In(101) on LaScO3(100) (orthorhombic perovskite structure)
functional: ML-r2SCAN+rVV10 with HSE06 band edges
electron barrier: 2.09 eV